{"formula": "ML SnS2 contacted by Zn(0001)", "xc": "ML-r2SCAN+rVV10 with HSE06 band edges", "remark": "this method failed a lab check", "n-type SBH [eV]": 0.16}
{"formula": "CuZnMoO5", "sg": "C2/m", "case": "(010) surface", "xc": "ML-r2SCAN+U", "E_vac − E_VBM [eV]": 7.16}
{"formula": "Sr2AgB6", "sg": "Amm2", "xc": "ML-r2SCAN", "formation energy from the elements [eV/atom]": -0.18}
{"formula": "cubic scandium nitride Sc8N7", "sg": "No. 225", "case": "neutral missing nitrogen atom, under nitrogen-rich conditions", "xc": "ML-r2SCAN", "energy of formation [eV]": 4.46}